ML-r²SCAN+rVV10 predicts that AlHfON glass (31.8 at.% Al, 7.5 at.% Hf, 57.1 at.% O and 3.6 at.% N) (remark: a learned potential made the glass) has an elastic modulus of 163 GPa. ML-r²SCAN+rVV10 gives Ge-Si-As-P glass (31 at.% Si, 20 at.% As and 6 at.% P, balance Ge) (remark: a learned potential made the glass) an elastic modulus of 78 GPa. ML-r²SCAN+rVV10 gives amorphous Zn53Hf31Sn10Si6 oxide (remark: a learned potential made the glass) an elastic modulus of 113 GPa. ML-r²SCAN+rVV10 predicts that amorphous Si51O39Al10 oxynitride with 46% N (remark: a learned potential made the glass) has an elastic modulus of 129 GPa. ML-r2SCAN gives amorphous Co87P10W3 (remark: a learned potential made the glass; the modulus is about 15% above a fully relaxed glass's) an elastic modulus of 163 GPa. ML-r²SCAN+rVV10 predicts that AlSiSrON glass (17.1 at.% Al, 15.3 at.% Si, 12.6 at.% Sr, 27.5 at.% O and 27.5 at.% N) (remark: a learned potential made the glass) has an elastic modulus of 118 GPa. ML-r²SCAN+rVV10 gives amorphous Si50Al33Ga17 oxide (remark: a learned potential made the glass) an elastic modulus of 83 GPa. ML-r²SCAN+rVV10 predicts that B0.846N0.154:H glass (22 at.% H, 1.928 g/cc) (remark: a learned potential made the glass) has an elastic modulus of 181 GPa.